Rough figures, taken from calculations and perturbed at random

Formula; Space group; Case; Functional; Remark; Result
wurtzite AlN; -; C_N-V_N pair; approximate HSE06; -; transition level above valence band (+3/+2) 0.37 eV
θ-Al2O3; -; N on O's site next to N on O's site; approximate HSE06; -; 0/-2 thermodynamic level (from VBM) 3.9 eV
InGaZnO4; P2/m; nearest-neighbor pair of an extra, interstitial oxygen atom and tungsten in place of one indium atom, an ordered alloy; approximate HSE06; the host may rearrange around W_In–O_i(0); energy of the +1/0 transition above the valence band top 3.11 eV
cubic Y2O3; Ia-3; Al on Y's site; approximate HSE06; -; transition level for +1/0 relative to the VBM 0.78 eV
monoclinic ZrO2; P21/c; complex of a vacant O site and one Si atom in place of a host Zr atom at nearest-neighbour separation; approximate HSE06; -; ε(+2/0) − E_V 4.23 eV
HfZrO4; Pc; C on O's site next to Y on Zr's site, an ordered alloy; approximate HSE06; the host may rearrange around C_O–Y_Zr(+3); (+3/+2) level measured from the valence band maximum 2.43 eV
4H-SiC; -; complex of P substituting for C and a Sc atom occupying a Si site; approximate HSE06; -; thermodynamic charge transition level (+1/0) from the valence band 0.29 eV
monoclinic HfO2; -; In_Hf-Cu_i pair; approximate HSE06; "the host may rearrange around In_Hf–Cu_i(-2); the host may rearrange around In_Hf–Cu_i(-3); some electrons of In_Hf–Cu_i(-3) may be the host's own; a lower state of In_Hf–Cu_i(-3) may be missing"; location of ε(-2/-3) above the valence band edge 5.64 eV